Neural-network predictions for known or invented materials.

tetragonal Au1 Ca1 Ti1 (P4/nmm) by ML-r²SCAN => Drude plasma frequency 2.76 eV